None of the values below was calculated or measured; each is a machine-learned estimate of what the named method would yield. Some random noise has been added.

In the case of Au on Ga's site next to interstitial vanadium in wurtzite GaN (P63mc), the binding energy (positive means attraction) for neutral pair from neutral constituents from ML-predicted hybrid DFT (HSE06) is 4.9 eV.
Based on ML-predicted hybrid DFT (HSE06), the binding energy E$_b$ (> 0 is attractive) for neutral defects for a substitutional Hf impurity next to a Hf interstitial defect in diamond cubic elemental silicon is estimated at 1.54 eV.
The value we adopt for the ML-predicted hybrid DFT (HSE06) Eb for neutral defects (energy cost of separating the pair) of a C–vacancy defect pair (C_i–v_Ti) in rutile (titanium dioxide) is 6.48 eV.
The value we adopt for the ML-predicted hybrid DFT (HSE06) binding energy (positive if they attract) (between neutral defects) of a pair made of substitutional Na and substitutional vanadium in silicon-I is 2.9 eV.
For reference, the ML-predicted DFT (r2SCAN) segregation energy (final minus initial energy as the dopant leaves the semiconductor interior for the best interface site) for a single W interstitial at the boundary between Si(110) and a film of Zn (remark: an idealized interface) is -1.82 eV.
